Estimates from a network trained on simulations for possibly hypothetical materials (not simulated directly).

Crystal & Symmetry & Method & Predicted band gap [eV] \\
\hline
Al7C7LiSc2 & P2, no. 3 & ML-r²SCAN & 0.65 \\
AlCl4ScTe & I-4, no. 82 & ML-r2SCAN+rVV10 & 2.31 \\
C16H12ClNO3 & P-1, no. 2 & ML-r2SCAN+rVV10 & 2.55 \\
K3LaPdSr & Fmmm, no. 69 & ML-r²SCAN & 0.00 \\